* V5Ru2Pd (Ia-3d): ML-r²SCAN predicted E_gap 0.00 eV
* LiTl2Sc3F12 (R-3m): ML-r²SCAN conduction-band effective mass 4.0 m0
* NaLi3SiO4 (I41/a, #88), point defect Ga_Si, in the growth that favours it most: ML-r2SCAN with HSE06 band edges (remark: further charges may be stable) defect formation energy with EF halfway between the VBM and CBM -0.02 eV
* RbZn2(HPO4)(PO4) (P-1, #2), point defect F_O: ML-r2SCAN with HSE06 band edges (remark: further charges may be stable) (0/1−) thermodynamic transition level above the valence band edge 4.00 eV
* B2Te8Mo7Rh (P1, #1): ML-HSE06 predicted E_gap 0.00 eV
* NaSbGe3Te5 (R3m, #160), point defect V_Te (q = 0), Te-rich: ML-r²SCAN E_form 1.57 eV
* LiBi3S5 (P-1): ML-r2SCAN+rVV10 shear modulus μ 21.7 GPa
* monolayer Sb2Te3 on Rh(110): ML-r2SCAN+rVV10 with HSE06 band edges (remark: this method failed a lab check) Schottky barrier Φn -0.08 eV
* Tm3Re2Ge4 (C2/m, #12): ML-r²SCAN (remark: 4f levels left out) predicted E_gap 0.00 eV
* (11-1)-oriented Ca5Ru2N6 surface (C2/c, #15): ML-RPBE H adsorption energy (RPBE) -0.74 eV
* (113)-oriented Pd9ZnAs2 surface (P4/mmm, #123): ML-r²SCAN electron work function 4.83 eV
* non-crystalline La16.9Hf15.7Zr7.7O34.6N25.1: ML-r²SCAN (remark: a learned potential made the glass) static dielectric constant 25.3